Estimates, from a fitted model

# ML-estimated enthalpy of formation [eV/atom]
Mg15S3Se14Sn, -1.44
SrSnF6 [R-3], -3.30
LiPrEr4Ir4O16, -2.43
MgPt2 [No. 194], -0.60
Tl2CrInB6O13, -2.31
Ho2Al2NiO7, -3.31
SrNi(SnO3)2, -2.11
Ag5Sr2O6, -1.03
AgLu [No. 221], -0.28
Ba2TmZn3O7, -2.65
BiLaO3, -2.50
YRuI6, -0.83
TaH5, 0.09
Br2O, -0.01
CoCl [F-43m], -0.70
ErZn2, -0.44
Ho2Se3, -2.10
Zn2AuO, -0.76
SrAlSiO4F, -3.55
LiIn2, -0.22
SiV [No. 194], -0.50
InO3Co [No. 62], -1.55
ScCu5, -0.18
Y0.85Ba0.15Si1.67, -0.69
CaZn2In2As4, -0.48
NiCu2, -0.01
LaSi3, -0.51
Pd2As2S7 [No. 2], -0.22
Cu12Be17O29, -2.13
TaRh, -0.49
AlGe2, -0.05
In4Ag2O7 [No. 2], -1.45